According to ML-DFT (r2SCAN), Fe3Nb3N [Fd-3m] has a resistivity at 300 K of 108 μΩ cm. According to ML-DFT (PBEsol), ZrCaAs2 [R-3m] has a resistivity at 300 K of 31.5 μΩ cm. According to ML-DFT (PBEsol), WC-type MoP has a resistivity at 300 K of 9.8 μΩ cm. At the ML-DFT (r2SCAN) level, Ga2Ni3Ge [P6/mmm] shows a resistivity at 300 K of 9.6 μΩ cm. At the ML-DFT (r2SCAN) level, Os2HfSc [Fm-3m] shows a resistivity at 300 K of 4.16 μΩ cm. At the ML-DFT (r2SCAN) level, GaPtLa [P-62m] shows a resistivity at 300 K of 66 μΩ cm. According to ML-DFT (r2SCAN), Ir2MgSc3 [P4/mmm] has a resistivity at 300 K of 14.5 μΩ cm. According to ML-DFT (r2SCAN), Al7Co6Pr7 [P4/mbm] has a resistivity at 300 K of 154 μΩ cm. At the ML-DFT (r2SCAN) level, AuPd2Ba6 [P-31m] shows a resistivity at 300 K of 45.5 μΩ cm. According to ML-DFT (PBEsol), Mg3YLa2 [P4/mmm] has a resistivity at 300 K of 65 μΩ cm. At the ML-DFT (r2SCAN) level, Tb2Pt2Ge [C2/c] shows a resistivity at 300 K of 67 μΩ cm. According to ML-DFT (r2SCAN), NaTi4HC2N2 [Pmm2] has a resistivity at 300 K of 34.8 μΩ cm. At the ML-DFT (r2SCAN) level, CdPd3Zr2 [P-3] shows a resistivity at 300 K of 61 μΩ cm. According to ML-PBEsol with spin–orbit coupling, RhZr2 [I4/mcm] has a resistivity at 300 K of 99 μΩ cm. At the ML-DFT (r2SCAN) level, Pt6PbMgO8 [Pm-3] shows a resistivity at 300 K of 13.9 μΩ cm. According to ML-DFT (r2SCAN), Rb2Sb3Sn6 [C2/m] has a resistivity at 300 K of 98 μΩ cm. At the ML-DFT (r2SCAN) level, HfGe6Sn [Fm-3m] shows a resistivity at 300 K of 37.7 μΩ cm. According to ML-DFT (r2SCAN), Sn6NiTb2 [Cmmm] has a resistivity at 300 K of 18.4 μΩ cm. At the ML-PBEsol with spin–orbit coupling level, TbPdCu3 [I4mm] shows a resistivity at 300 K of 14.0 μΩ cm. At the ML-PBEsol with spin–orbit coupling level, SrSm2Mg3Ga5Co15 [Cmcm] shows a resistivity at 300 K of 57 μΩ cm. At the ML-DFT (r2SCAN) level, Ga2In6Ir9Ge [P6/mmm] shows a resistivity at 300 K of 13.4 μΩ cm. At the ML-DFT (r2SCAN) level, Mg5Rh2Pt [C2/m] shows a resistivity at 300 K of 11.0 μΩ cm. At the ML-DFT (r2SCAN) level, ZnGePd8C3 [Cm] shows a resistivity at 300 K of 49 μΩ cm. At the ML-DFT (r2SCAN) level, Zr5C4N [Immm] shows a resistivity at 300 K of 16.3 μΩ cm. At the ML-DFT (r2SCAN) level, CrBe17Ti2Zr5 [P6_3/mmc] shows a resistivity at 300 K of 53 μΩ cm. According to ML-DFT (r2SCAN), Au5CuIn2 [P4/mmm] has a resistivity at 300 K of 9.7 μΩ cm. At the ML-DFT (r2SCAN) level, SbSc3Te2 [Immm] shows a resistivity at 300 K of 34.7 μΩ cm. At the ML-PBEsol with spin–orbit coupling level, ScSiTe [P-3m1] shows a resistivity at 300 K of 42.6 μΩ cm. At the ML-DFT (r2SCAN) level, La5Ge4 [Cmce] shows a resistivity at 300 K of 215 μΩ cm. At the ML-DFT (r2SCAN) level, Y3RhZn3Si2 [P-62m] shows a resistivity at 300 K of 67 μΩ cm. According to ML-DFT (r2SCAN), LaHfOs2 [Fm-3m] has a resistivity at 300 K of 12.9 μΩ cm. At the ML-PBEsol with spin–orbit coupling level, Sn7Pd5 [I4mm] shows a resistivity at 300 K of 30.1 μΩ cm.